{"formula": "Li2Mo2O7", "sg": "P-3", "xc": "ML-HSE06", "predicted band gap Eg [eV]": 4.9}
{"formula": "Ag2La2O2SeTe", "sg": "P4mm, No. 99", "case": "substitutional Zr impurity at the La site (ZrLa)", "xc": "ML-HSE06", "remark": "further charges may be stable", "(+/0) level relative to the valence band maximum [eV]": 1.8}